Neural-network predictions for known or invented materials (not simulated directly):

Calculations on the interface of Al0.875Ga0.125As0.5Sb0.5 with Zn0.4375Cd0.5625Se grown on Zn0.125Cd0.875Se(001) with ML-HSE06 with spin–orbit coupling (remark: this method failed a lab check) yield a hole barrier from the first layer into the second of 0.92 eV.
With ML-HSE06 with spin–orbit coupling, we obtain for In0.5625Al0.4375As/Al0.8125Ga0.1875As0.5Sb0.5 on InP(001) (remark: this method failed a lab check) a hole barrier from the first layer into the second of -0.28 eV.
Calculations on AlSb/AlP on GaSb(001) with ML-HSE06 with spin–orbit coupling (remark: this method failed a lab check) yield a hole barrier from the first layer into the second of 0.58 eV.
Calculations on the interface of In0.25Ga0.75As0.5625P0.4375 with AlAs0.3125P0.6875 grown on GaP(001) with ML-HSE06 with spin–orbit coupling (remark: this method failed a lab check) yield a hole barrier from the first layer into the second of 0.87 eV.
With ML-HSE06 with spin–orbit coupling, we obtain for the interface of GaAs with Al0.0625Ga0.9375As0.75P0.25 grown on GaP(001) (remark: this method failed a lab check) a hole barrier from the first layer into the second of 0.19 eV.
With ML-HSE06 with spin–orbit coupling, we obtain for InAs/In0.6875Al0.3125As0.6875P0.3125 on GaAs(001) (remark: this method failed a lab check) a hole barrier from the first layer into the second of 0.42 eV.
Calculations on the interface of In0.5Al0.5As with In0.4375Al0.5Ga0.0625As grown on InP(001) with ML-HSE06 with spin–orbit coupling (remark: this method failed a lab check) yield a hole barrier from the first layer into the second of -0.02 eV.
Calculations on the interface of In0.0625Al0.9375Sb with AlSb grown on In0.9375Al0.0625As(001) with ML-HSE06 with spin–orbit coupling (remark: this method failed a lab check) yield a hole barrier from the first layer into the second of 0.06 eV.
With ML-HSE06 with spin–orbit coupling, we obtain for the interface of Zn0.375Mg0.625S0.5625Te0.4375 with In0.5Al0.125Ga0.375As grown on InP(001) (remark: this method failed a lab check) a hole barrier from the first layer into the second of -0.73 eV.
With ML-HSE06 with spin–orbit coupling, we obtain for the interface of In0.75Ga0.25As with InP grown on MgSe(001) (remark: this method failed a lab check) a hole barrier from the first layer into the second of 0.50 eV.
With ML-HSE06 with spin–orbit coupling, we obtain for the interface of Hg0.125Mg0.875S0.9375Te0.0625 with Zn0.5625Mg0.4375S0.4375Te0.5625 grown on Hg0.0625Cd0.9375Se(110) (remark: this method failed a lab check) a hole barrier from the first layer into the second of -0.81 eV.
Calculations on the interface of In0.375Al0.625P with Ge grown on Ge(110) with ML-HSE06 with spin–orbit coupling (remark: this method failed a lab check) yield a hole barrier from the first layer into the second of -1.42 eV.